Rough figures, taken from calculations and perturbed at random

approximate HSE06 gives the 1NN complex of the Sr_Hf substitutional defect with Al at a site normally held by Hf in monoclinic HfO2 (remark: the host may rearrange around Al_Hf–Sr_Hf(0); the host may rearrange around Sr_Hf(0)) a binding energy associated with Al_Hf(0) + Sr_Hf(0) → Al_Hf–Sr_Hf(0) of 1.34 eV.
approximate HSE06 gives C on Si's site next to interstitial C in 4H-SiC an energy gain upon C_Si(0) + C_i(-1) → C_Si–C_i(-1) of 3.69 eV.